formula  symmetry  system  functional  result
MnLi2BC8O16  Cmc2_1  -  ML-DFT-r2SCAN  r2SCAN-BTE orientationally averaged lattice thermal conductivity at 300 K in the isotopically pure limit 1.36 W/(m·K)
Ge3TeSe2  Pnma  temperature: 300  ML-r²SCAN+rVV10  r2SCAN-BTE orientationally averaged lattice thermal conductivity at 300 K in the isotopically pure limit 1.93 W/(m·K)
C11H17N5O5  C2  absolute temperature 300 K  ML-DFT-r2SCAN  k_L (no isotope scattering) 1.53 W/(m·K)
InSi3Ge3As5  P31m  -  ML-DFT-r2SCAN  r2SCAN-BTE orientationally averaged lattice thermal conductivity at 300 K in the isotopically pure limit 19.9 W/(m·K)
Li4Zr3Sc6Ag2S18  P-31m  -  ML-r²SCAN+rVV10  r2SCAN-BTE orientationally averaged lattice thermal conductivity at 300 K in the isotopically pure limit 1.32 W/(m·K)
Si2TeS2  Cc  -  ML-r²SCAN+rVV10  r2SCAN-BTE orientationally averaged lattice thermal conductivity at 300 K in the isotopically pure limit 0.93 W/(m·K)
ZnCd2Te4As2  Ama2  temperature: 300  ML-r²SCAN+rVV10  r2SCAN-BTE orientationally averaged lattice thermal conductivity at 300 K in the isotopically pure limit 1.47 W/(m·K)
Zn2ScAlSeS4  R3m  temperature: 300  ML-DFT-r2SCAN  r2SCAN-BTE orientationally averaged lattice thermal conductivity at 300 K in the isotopically pure limit 12.7 W/(m·K)
Dy2Pb2O7  Fd-3m  absolute temperature 300 K  ML-DFT-r2SCAN  k_L (no isotope scattering) 3.21 W/(m·K)
Zr16ScY15O56  R-3m  absolute temperature 300 K  ML-DFT-r2SCAN  k_L (no isotope scattering) 2.79 W/(m·K)
Al4BaAs2O12  I4/m  absolute temperature 300 K  ML-DFT-r2SCAN  k_L (no isotope scattering) 12.6 W/(m·K)
CrAlP2O8  C2  absolute temperature 300 K  ML-r²SCAN+U  k_L (no isotope scattering) 4.1 W/(m·K)
CaF2  P222_1  -  ML-DFT-r2SCAN  r2SCAN-BTE orientationally averaged lattice thermal conductivity at 300 K in the isotopically pure limit 3.4 W/(m·K)
LaCsO2  R-3m  absolute temperature 300 K  ML-r²SCAN+rVV10  k_L (no isotope scattering) 3.9 W/(m·K)
MnMg3Se4  P2/c  absolute temperature 300 K  ML-DFT-r2SCAN  k_L (no isotope scattering) 4.0 W/(m·K)
V4NdLiN8  Pnma  absolute temperature 300 K  ML-DFT-r2SCAN  k_L (no isotope scattering) 4.7 W/(m·K)
La4N2S3  C2/m  absolute temperature 300 K  ML-r²SCAN+rVV10  k_L (no isotope scattering) 5.7 W/(m·K)
PtGeO4  C2/m  at 300 K  ML-r²SCAN+rVV10  k_L (no isotope scattering) 62 W/(m·K)
AgBTeS  Cc  -  ML-DFT-r2SCAN  r2SCAN-BTE orientationally averaged lattice thermal conductivity at 300 K in the isotopically pure limit 1.19 W/(m·K)
GaTaLaBa2N5  C2/c  absolute temperature 300 K  ML-DFT-r2SCAN  k_L (no isotope scattering) 1.98 W/(m·K)
GaAgS2  I-42d  -  ML-r²SCAN+rVV10  r2SCAN-BTE orientationally averaged lattice thermal conductivity at 300 K in the isotopically pure limit 0.93 W/(m·K)
ZnCd3Te4  R3m  -  ML-DFT-r2SCAN  r2SCAN-BTE orientationally averaged lattice thermal conductivity at 300 K in the isotopically pure limit 4.3 W/(m·K)
PtYSb  F-43m  temperature: 300  ML-DFT-r2SCAN  r2SCAN-BTE orientationally averaged lattice thermal conductivity at 300 K in the isotopically pure limit 4.7 W/(m·K)
ZnCd4Te4Se  R3m  temperature: 300  ML-DFT-r2SCAN  r2SCAN-BTE orientationally averaged lattice thermal conductivity at 300 K in the isotopically pure limit 3.9 W/(m·K)